Learned estimates of DFT results for known or invented materials (not calculations)

Calculations on AlHfCu₂ (Fm-3m) with ML-r2SCAN meta-GGA yield an electrical resistivity at 300 K of 12.5 μΩ·cm.
With ML-r2SCAN meta-GGA, we obtain for ErFe3Ge3SbPt4 (P-3) an electrical resistivity at 300 K of 75 μΩ·cm.
With ML-r2SCAN meta-GGA, we obtain for Ga2NbPd3Be12 (P6/mmm) an electrical resistivity at 300 K of 16.9 μΩ·cm.
Calculations on NiAgSe₃ (C2/m) with ML-PBEsol + SOC yield an electrical resistivity at 300 K of 95 μΩ·cm.
With ML-DFT (PBEsol), we obtain for ScAs (scandium arsenide) (Fm-3m) an electrical resistivity at 300 K of 16.5 μΩ·cm.
With ML-r2SCAN meta-GGA, we obtain for Ir₆LiTe (I4/mmm) an electrical resistivity at 300 K of 25.3 μΩ·cm.
With ML-DFT (PBEsol), we obtain for RhTe₂ (rhodium ditelluride) (Pnma) an electrical resistivity at 300 K of 63 μΩ·cm.
With ML-r2SCAN meta-GGA, we obtain for InRhSb₂ (Fmmm) an electrical resistivity at 300 K of 59 μΩ·cm.